Compound & Space group & Theory & Single-crystal elastic constant C12 [GPa] \\
\hline
Au6AlBi & P4/mmm & ML-r²SCAN & 111 \\
CdPd3O4 & Cmmm & ML-r²SCAN & 122 \\
CuNi₂Ca₄B₅ & C2/m, #12 & ML-r²SCAN & 30 \\
hexagonal Pt$_{4}$Sc$_{8}$Si$_{7}$Ti$_{11}$Tl$_{2}$ & No. 194 & ML-r²SCAN & 86 \\
BaSrCa3AgPt4 & P-4m2 & ML-r²SCAN & 45 \\
tetragonal Ge$_{2}$NiZn & No. 139 & ML-r²SCAN & 82 \\
orthorhombic titanium(III) phosphate & No. 65 & ML-r2SCAN+U & 38 \\
hexagonal Sc$_{3}$Ni$_{2}$PtGa$_{3}$ intermetallic & No. 189 & ML-r²SCAN & 97 \\
TcZnBi2 & P-3m1 & ML-r²SCAN & 56 \\
Ca2Sr2Cu & P4/mmm & ML-r²SCAN & 12 \\
Sr4Ni2CuC5 & C2/m & ML-r²SCAN & 28 \\
Sr2Fe6Ge3 & P-62m & ML-r²SCAN & 47 \\
La5MnCu3O9 & R-3 & ML-r²SCAN & 92 \\
orthorhombic As$_{4}$Cr$_{5}$Pd$_{15}$Sn$_{6}$ & No. 65 & ML-r²SCAN & 102 \\
cubic AsBa$_{2}$FeO$_{6}$ & No. 225 & ML-r2SCAN+U & 118 \\
ScCu4As2 & P42/mnm & ML-r²SCAN & 93 \\